Surrogate-model predictions

Fm-3m Co2MnSi(110) on Pm-3m MgAg(100) by ML-r2SCAN+rVV10 -> work per unit area to separate the interface into two free surfaces 2.5 J/m2
Gd$_{2}$BiO$_{2}$(101)/Ge(111) by ML-r2SCAN+rVV10 (remark: this method failed a lab check: work of separation) -> work per unit area to separate the interface into two free surfaces 1.3 J/m2
6H SiC(0001)B/Li$_{2}$O(111) by ML-r2SCAN+rVV10 -> work per unit area to separate the interface into two free surfaces 2 J/m2
Sn(110)/TaN(11$\bar{2}$0) [P$\bar{6}$2m] by ML-r2SCAN+rVV10 -> work per unit area to separate the interface into two free surfaces 1.2 J/m2
I4/mmm SrO2(001) on Pca21 ZrO2(100) by ML-r2SCAN+rVV10 -> work per unit area to separate the interface into two free surfaces 1.2 J/m2
Zr$_{2}$InN(0001)/NaH(100) by ML-r2SCAN+rVV10 (remark: this method failed a lab check: work of separation) -> work per unit area to separate the interface into two free surfaces 0.9 J/m2
Pt$_{2}$Si(112)/TmAu(110) by ML-r2SCAN+rVV10 -> work per unit area to separate the interface into two free surfaces 3.3 J/m2
BaSe(100)/BaSnO$_{3}$(100) by ML-r2SCAN+rVV10 -> work per unit area to separate the interface into two free surfaces 0.9 J/m2
NdCd(111)/Cu$_{3}$Au(111) by ML-r2SCAN+rVV10 -> work per unit area to separate the interface into two free surfaces 2.5 J/m2
NdTe(100)/LaRh$_{2}$(111) by ML-r2SCAN+rVV10 -> work per unit area to separate the interface into two free surfaces 1.9 J/m2
LuS(100)/Sn(101) by ML-r2SCAN+rVV10 -> work per unit area to separate the interface into two free surfaces 1.3 J/m2
Pnma K2SO4(001) on Cmc21 BaZnF4(110) by ML-r2SCAN+rVV10 -> work per unit area to separate the interface into two free surfaces 0.6 J/m2
PrPt$_{2}$(110)/NdAlO$_{3}$(10$\bar{1}$4) by ML-r2SCAN+rVV10 (remark: this method failed a lab check: work of separation) -> work per unit area to separate the interface into two free surfaces 1.9 J/m2
P-3m1 NiTe2(0001) on F-43m SiGe(110) by ML-r2SCAN+rVV10 (remark: this method failed a lab check: work of separation) -> work per unit area to separate the interface into two free surfaces 1 J/m2
Al(100)/Co$_{2}$AlSi$_{2}$(0001) by ML-r2SCAN+rVV10 -> work per unit area to separate the interface into two free surfaces 2.2 J/m2
MgPdF$_{6}$(0001)/GaPO$_{4}$(0001) by ML-r2SCAN+rVV10 -> work per unit area to separate the interface into two free surfaces 1.7 J/m2